Predictions of a model fitted to DFT for materials that may not exist (not simulated directly):

LiKS [P4/nmm] by ML-r2SCAN + SOC -> conduction band spin-splitting energy 0.0 meV
SrV₂O₆ [C2/m] by ML-DFT (r2SCAN) -> Debye temperature from the mean lattice vibrational frequency 747 K